compound & symmetry & theory & ħω_p [eV] \\
\hline
Ta$_{8}$MnCo$_{3}$S$_{24}$ & Pm & ML-r2SCAN & 0.94 \\
La$_{2}$SiAu$_{3}$Cd$_{4}$ & P$\bar{4}$m2 & ML-r2SCAN & 4.07 \\